{"compound": "BaAgAs", "space_group": "P63/mmc, no. 194", "system": "at 300 kelvin", "method": "ML-r2SCAN+rVV10", "k_L (no isotope scattering) [W/m-K]": 3.21}
{"compound": "AgSrAlF6", "space_group": "P-31c, no. 163", "system": "at 300 kelvin", "method": "ML-DFT (r2SCAN)", "k_L (no isotope scattering) [W/m-K]": 1.24}
{"compound": "MgBiAlSe4", "space_group": "I-4, no. 82", "method": "ML-r2SCAN+rVV10", "isotopically pure average lattice thermal conductivity at room temperature (r2SCAN, BTE) [W/m-K]": 1.11}
{"compound": "KBeN", "space_group": "Cmce", "system": "at 300 K", "method": "ML-DFT (r2SCAN)", "k_L (no isotope scattering) [W/m-K]": 9.1}
{"compound": "Ba2ZnP2", "space_group": "Cmc21, no. 36", "method": "ML-r2SCAN+rVV10", "isotopically pure average lattice thermal conductivity at room temperature (r2SCAN, BTE) [W/m-K]": 1.58}
{"compound": "GeSiB5", "space_group": "C2", "system": "temperature: 300", "method": "ML-r2SCAN+rVV10", "isotopically pure average lattice thermal conductivity at room temperature (r2SCAN, BTE) [W/m-K]": 75}
{"compound": "RbHoO2", "space_group": "P63/mmc, no. 194", "method": "ML-DFT (r2SCAN)", "isotopically pure average lattice thermal conductivity at room temperature (r2SCAN, BTE) [W/m-K]": 8.9}
{"compound": "ThAlCr4AgSe10", "space_group": "P21", "system": "at 300 K", "method": "ML-DFT (r2SCAN)", "k_L (no isotope scattering) [W/m-K]": 1.42}
{"compound": "Zn4Cr4GaB3O16", "space_group": "Pmma, no. 51", "system": "at 300 kelvin", "method": "ML-r2SCAN+U", "k_L (no isotope scattering) [W/m-K]": 14.7}
{"compound": "SnMnO(BO3)", "space_group": "Pnma", "system": "at 300 K", "method": "ML-r2SCAN+U", "k_L (no isotope scattering) [W/m-K]": 3.5}
{"compound": "In2Ga3N5", "space_group": "Pm", "system": "temperature: 300", "method": "ML-DFT (r2SCAN)", "isotopically pure average lattice thermal conductivity at room temperature (r2SCAN, BTE) [W/m-K]": 68}
{"compound": "BiHfTi2O8", "space_group": "Pnma, no. 62", "system": "at 300 kelvin", "method": "ML-DFT (r2SCAN)", "k_L (no isotope scattering) [W/m-K]": 2.93}
{"compound": "FeSi3Ni2O9", "space_group": "R-3c, no. 167", "system": "at 300 kelvin", "method": "ML-r2SCAN+U", "k_L (no isotope scattering) [W/m-K]": 7.9}
{"compound": "nickel stannate", "space_group": "R3c, no. 161", "system": "at 300 kelvin", "method": "ML-r2SCAN+U", "k_L (no isotope scattering) [W/m-K]": 20.3}
{"compound": "CoFe2Se2S", "space_group": "Pmmn, no. 59", "method": "ML-DFT (r2SCAN)", "isotopically pure average lattice thermal conductivity at room temperature (r2SCAN, BTE) [W/m-K]": 6.1}
{"compound": "BaSn2P2", "space_group": "P42mc, no. 105", "system": "at 300 kelvin", "method": "ML-DFT (r2SCAN)", "k_L (no isotope scattering) [W/m-K]": 1.51}